Surrogate-model predictions

compound; theory; remark; work of separation (WoS) [J m-2]
cubic MgIn2S4(100) on top of tetragonal Ag2ZnSnS4(001); ML-predicted r2SCAN+rVV10; -; 0.52
C2/m Sr2Ru3O10(100) on I41/amd Sn(110); ML-predicted r2SCAN+rVV10; -; 1.48
Pm-3m NdZn(111) on Pm-3m TbHg(111); ML-predicted r2SCAN+rVV10; -; 2.96
P6/mmm TaB2(0001) on Fm-3m SrCl2(111); ML-predicted r2SCAN+rVV10; this method failed a lab check: work of separation; 0.67
orthorhombic CrB4(100) on top of cubic Pd3Sn(100); ML-predicted r2SCAN+rVV10; -; 4.24
orthorhombic Pt2Ge3(100) on top of tetragonal TbVO4(100); ML-predicted r2SCAN+rVV10; this method failed a lab check: work of separation; 1.12
orthorhombic NiSi(011) on top of cubic Nb(100); ML-predicted r2SCAN+rVV10; -; 4.35
orthorhombic Y3Ge5(011) on top of tetragonal AgAuF4(100); ML-predicted r2SCAN+rVV10; this method failed a lab check: work of separation; 4.17